ML estimates for possibly hypothetical materials

[ML-r²SCAN+rVV10 with HSE06 band edges] Fm-3m TaN(100) on P42/nmc TiS2(001) (remark: this method failed a lab check): n-type SBH = 0.23 eV
[ML-r²SCAN+rVV10] Bi2S2BrCl(120) slab (Pmm2): specific surface energy = 0.29 J m-2
[ML-r2SCAN meta-GGA] CdSiAg12Sb2S12 (I41/amd) (remark: without LO-TO splitting): highest Γ-point phonon frequency = 459 1/cm
[an ML model of the study of a defect (r²SCAN+rVV10, against HSE06's band edges, with one trapped carrier's self-interaction removed)] Ag2ZrF6 (P-62m), S_{F} (remark: further charges may be stable): defect formation energy at mid-gap under the most favorable growth conditions = 3.37 eV
[ML-r2SCAN meta-GGA] PtIrO4 (Cmmm): incompressibility = 265 GPa
[ML-r²SCAN+rVV10] C28H8F10S4 (P-1): incompressibility = 13.8 GPa
[ML-r2SCAN meta-GGA] CaVO2N (Pm): m_h = 1.41 m0
[ML-r2SCAN meta-GGA] Ba4Zn3In (I4/mmm): formation energy per atom = -0.26 eV per atom
[ML-r²SCAN+rVV10] Fm-3m Ag(111) on C2/c Nb2O5(100) (remark: this method failed a lab check): separation work = 0.68 J m-2
[ML-r²SCAN+rVV10 with HSE06 band edges] CaMgTe2 (Cm), interstitial Te (remark: further charges may be stable): E(+1/0) - E_VBM = 0.45 eV
[ML-r2SCAN meta-GGA] Ti3Pt on O-terminated diamond(001): areal energy density of the interface = -5.40 J m-2
[ML-DFT (PBEsol)] Ti4BAs3(11-20) slab (P63/mmc): WF = 4.23 eV
[ML-r2SCAN meta-GGA] Sb2Mo (Ibam): incompressibility = 108 GPa
[ML-r²SCAN+rVV10] HfSiS(001) (P4/nmm) on a CuGaS2(101) (I-42d) substrate (remark: this method failed a lab check): separation work = 0.33 J m-2
[ML-r²SCAN+rVV10 with HSE06 band edges] Sr5P8 (C2/m), O_{P} (remark: further charges may be stable): E(+1/0) - E_VBM = 1.41 eV
[ML-r2SCAN meta-GGA] YCu2 (I4/mmm), Cu and Y on each other's sites, charge: 0: formation energy of a pair of neighbouring anti-site defects = 2.68 eV